Rough figures, taken from calculations and perturbed at random

formula  symmetry  system  theory  result
GeO2  P42/mnm  Cl migration by the interstitial mechanism, rutile, charge +1  approximate r2SCAN  migration energy along [0 0 1] 0.79 eV
TiSi2  Fddd  He migration by the interstitial mechanism, C54  approximate r2SCAN  migration barrier for 3D percolation 0.18 eV
WS2  P6_3/mmc, no. 194  interstitial Cr (Cr_{i}) diffusion, bulk 2H, charge state +1, unpaired electrons: 5  approximate r2SCAN  migration energy in the (0 0 1) plane 0.9 eV
Si3N4  P6_3/m, no. 176  interstitial Fe (Fe_{i}) diffusion, β-phase, charge state +1, unpaired electrons: 3  approximate r2SCAN  migration energy along [0 0 1] 0.29 eV
Al2O3  C2/m, no. 12  interstitial F (F_{i}) diffusion, θ-phase, charge state -1  approximate r2SCAN  migration energy along [0 1 0] 0.85 eV
TiO2  P4_2/mnm, no. 136  interstitial Ag (Ag_{i}) diffusion, rutile, charge state +1  approximate HSE06  migration energy along [0 0 1] 0.81 eV
Al5Y3O12  Ia-3d, no. 230  interstitial Co (Co_{i}) diffusion, garnet, charge state 0, unpaired electrons: 1  approximate r2SCAN  migration barrier for 3D percolation 0.31 eV
GaInAs2  P-4m2, no. 115  interstitial Mn (Mn_{i}) diffusion, ordered zinc-blende, charge state +2, unpaired electrons: 5  approximate HSE06  migration energy in the (0 0 1) plane 0.54 eV
Mo  Im-3m, no. 229  migration of the W_{Mo}–V_{Mo} pair, bcc  approximate r2SCAN  migration barrier for 3D percolation 1.83 eV
InP  F-43m, no. 216  interstitial F (F_{i}) diffusion, zinc-blende, charge state -1  approximate r2SCAN  migration barrier for 3D percolation 0.59 eV
ZrO2  P21/c  N migration by the vacancy mechanism, monoclinic, on O's site, paired with a vacancy of O, charge -1  approximate HSE06  migration energy along [0 1 0] 2.9 eV
HfO2  Pca2_1, no. 29  interstitial S (S_{i}) diffusion, polar orthorhombic, charge state -2  approximate r2SCAN  migration energy along [0 0 1] 1.14 eV